Estimated by a model fitted to DFT

P63mc PbI2(0001) on P21 Te2O5(001); estimated r2SCAN+rVV10; interfacial work of separation 0.17 J/m²
ZrGe(010)/Y4C5(110) interface; estimated r2SCAN+rVV10; interfacial work of separation 2.17 J/m²
Im-3m Na(110) on Fm-3m Mg2Ge(110); estimated r2SCAN+rVV10 (remark: this method failed a lab check: work of separation); interfacial work of separation 0.77 J/m²
P-421c Pd4S(100) on Pna21 MgGeN2(010); estimated r2SCAN+rVV10 (remark: this method failed a lab check: work of separation); interfacial work of separation 2.43 J/m²